According to ML-r2SCAN+rVV10, LiCd₂GaTe₄(102) in I-42m, no. 121 has an E_vac − E_VBM of 5.57 eV.
According to ML-PBEsol + spin-orbit coupling, Mn₃Nb₇CoRh in C2, no. 5 has an intrinsic resistivity at 300 K of 118 uOhm cm.
At the ML-HSE06 + spin-orbit coupling level, the AlAs₁₋ₓSbₓ (x = 0.75)/ZnS₁₋ₓSeₓ (x = 0.75) heterojunction on InP(001) (remark: this method failed a lab check) shows a conduction band lineup (ZnS₀.₂₅Se₀.₇₅ measured from AlAs₀.₂₅Sb₀.₇₅) of -0.45 eV.
According to ML-r2SCAN+rVV10, 1L Sb₂Te₃/Zn(10-10) has an ideal work of separation (unrelaxed) of 0.45 J m⁻².
According to ML-r²SCAN, GaPaV₂O₈ in Cmmm, no. 65 has an effective mass (holes) of 6.6 m0.
According to ML-HSE, a P monovacancy (V_P) in HgGa₄P₄S in R3m, no. 160 (remark: further charges may be stable) has an E(0/+) - E_VBM of 0.89 eV.
At the ML-r2SCAN+U level, Co₁₁V₅O₁₆ in Pm, no. 6 shows a formation enthalpy of -1.56 eV/atom.
At the ML-r2SCAN+D3 level, non-crystalline germanium-sulfur (25 at.% Ge and 75 at.% S) (remark: a learned potential made the glass) shows an estimated bandgap without tail states of 2.45 eV.